Machine-learning estimates for possibly hypothetical materials (not simulated directly):

cubic titanium nitride (100) on a monoclinic hafnium oxide (11-1) substrate by ML-r2SCAN+rVV10 with HSE06 band edges (remark: this method failed a lab check) -> electron injection barrier 1.21 eV
hexagonal titanium diboride (10-12) on an orthorhombic RuGa2(111) substrate, coincidence cell 2 by ML-r2SCAN+rVV10 with HSE06 band edges (remark: this method failed a lab check) -> electron injection barrier 0.73 eV
monoclinic tantalum diarsenide (100) on a cubic sodium bromide (100) substrate by ML-r2SCAN+rVV10 with HSE06 band edges (remark: this method failed a lab check) -> electron injection barrier 2.44 eV
tetragonal FeNi(001) on an orthorhombic AlGaN2(010) [wurtzite (10-10)] substrate by ML-r2SCAN+rVV10 with HSE06 band edges (remark: this method failed a lab check) -> electron injection barrier 2.00 eV
cubic MgPd(111) on a cubic potassium oxide (111) substrate by ML-r2SCAN+rVV10 with HSE06 band edges (remark: this method failed a lab check) -> electron injection barrier 1.66 eV
cubic trimolybdenum silicide (100) on a hexagonal aluminum nitride (0001)A substrate, coincidence cell 3 by ML-r2SCAN+rVV10 with HSE06 band edges (remark: this method failed a lab check) -> electron injection barrier 2.60 eV
face-centered cubic lead(111) on a rhombohedral magnesium carbonate (10-14) substrate by ML-r2SCAN+rVV10 with HSE06 band edges (remark: this method failed a lab check) -> electron injection barrier 2.18 eV
Cmc21 MoP2(010) on Pnna SnWO4(010) by ML-r2SCAN+rVV10 with HSE06 band edges (remark: this method failed a lab check) -> electron injection barrier 0.44 eV